| Crystal | Symmetry | Case | Functional | Result |
|---|---|---|---|---|
| Ga3SbAs2 | Cc, no. 9 | - | ML-r2SCAN+rVV10 | formation energy -0.3 eV/atom |
| W2NiAu3 | C2/m | neutral Ni vacancy, Ni-rich | ML-r2SCAN | formation energy 1.4 eV |